AgNbO3/KNbO3 (substrate: K0.5Ag0.5SbO3(001)) by an ML model of a dielectric-dependent hybrid with spin–orbit coupling (remark: this method failed a lab check) → VBM of AgNbO3 relative to KNbO3 0.7 eV
KTaO3/PbTi0.25Ge0.75O3 on SrTiO3(001) by an ML model of a dielectric-dependent hybrid with spin–orbit coupling (remark: this method failed a lab check) → VBM of KTaO3 relative to PbTi0.25Ge0.75O3 -1.1 eV
YScO3/CaZr0.75Sn0.25O3 on BaHf0.75Ge0.25O3(001) by an ML model of a dielectric-dependent hybrid with spin–orbit coupling (remark: this method failed a lab check) → VBM of YScO3 relative to CaZr0.75Sn0.25O3 0.7 eV
β-AlGaO3/β-Al1.5In0.5O3 on β-Ga2O3(−201) by an ML model of a dielectric-dependent hybrid with spin–orbit coupling (remark: this method failed a lab check) → VBM of β-AlGaO3 relative to β-Al1.5In0.5O3 -0.1 eV